# ML estimates for materials that may not exist (not calculations)

[ML-r2SCAN+rVV10 with HSE06 band edges] Pnma Na2S5(110)/Fd-3m ZnGa2O4(100) junction: valence band offset ΔEv (positive if lower in the substrate) = 2.48 eV
[ML-DFT-r2SCAN] Nb5GaP2 [I4/mcm, No. 140]: modulus of rigidity = 116 GPa
[ML-DFT-r2SCAN] LAO (LaAlO3) [R-3c, No. 167], (10-17) surface plane, from the bulk band edges: ionization potential (IP) = 6.65 eV
[ML-DFT-r2SCAN] Nb2CuP [P2_1/m, No. 11]: incompressibility = 207 GPa
[ML-DFT-r2SCAN] VP [P213], (201) surface: surface energy γ = 1.97 J/m2
[ML-DFT-r2SCAN] crystalline ReW gate electrode on Al2O3 (remark: a learned potential made the glass): unrelaxed W_sep = 2.41 J/m2
[ML-r2SCAN+rVV10] melt-quenched amorphous (Te0.51Zr0.49)O2 (remark: a learned potential made the glass): elastic modulus (E) = 66 GPa
[ML-DFT-HSE06] Ga2CoO5 [I2_12_12_1, No. 24]: predicted energy band gap = 2.44 eV
[ML-DFT-r2SCAN] Sn2HgSiTe2S2 [C2, No. 5] (remark: without LO-TO splitting): top zone-centre optical mode = 511 cm^-1
[ML-r2SCAN+rVV10 with HSE06 band edges] In(101) on KCl(001) (rock salt structure): Schottky barrier Φn = 2.68 eV
[ML-r2SCAN+rVV10 with HSE06 band edges] Sb(0001) deposited on YAlO3(010): Schottky barrier Φn = 3.70 eV
[ML-r2SCAN+rVV10] NaYUS4 [Imma, No. 74]: hole eff. mass = 4.9 m₀
[ML-r2SCAN+rVV10] F-43m BAs(111)A on Pnma NaMgF3(001) (remark: this method failed a lab check): W_sep = 0.95 J/m2
[ML-r2SCAN+rVV10 with HSE06 band edges] film of Im-3m Na(110) on Fd-3m Mg2GeO4(111) (remark: this method failed a lab check): Schottky barrier Φn = 1.05 eV
[ML-r2SCAN+rVV10 with HSE06 band edges] film of Fm-3m Cu(111) on P2/c ScNbO4(010) (remark: this method failed a lab check): Schottky barrier Φn = 1.15 eV
[ML-DFT-r2SCAN] Sc2MgSiC [P4/mmm]: modulus of rigidity = 94 GPa
[ML-DFT-r2SCAN] MgTa3N4 [C2/m]: modulus of rigidity = 188 GPa
[ML-DFT-r2SCAN] HfTl gate electrode on HfO2 (remark: a learned potential made the glass; this method failed a lab check): effective work function (EWF) = 3.60 eV
[ML-r2SCAN+rVV10 with HSE06 band edges] CaBiSiS4 [P4/nnc, No. 126], Vac_S center (remark: further charges may be stable): ε(0/-) − Ev = 2.48 eV
[ML-DFT-HSE06] Ti2CoIrAs2 [Pm, No. 6], Vac_Co center (remark: further charges may be stable): ε(0/-) − Ev = 1.15 eV
[an ML model of the study of adsorption in HSE06+D4 (starting from r2SCAN's structures)] Sc4Se5 (110) surface [I4/mmm, No. 139]: energy of adsorption of oxygen from D4-corrected HSE06 = -0.53 eV
[ML-r2SCAN+rVV10] P6_3/mmc MoSe2(0001)/P6_3/mmc Al5C3N(0001) (remark: this method failed a lab check): W_sep = 0.46 J/m2
[ML-r2SCAN+U and HSE06] Cu5FeGa4Rh2O13 [P-6m2, No. 187]: high-frequency dielectric constant ε∞ = 5.60
[ML-r2SCAN+U] K2NaFeF6 [Fm-3m], at 300 K: phonon thermal conductivity of the isotopically pure crystal = 1.48 W m-1 K-1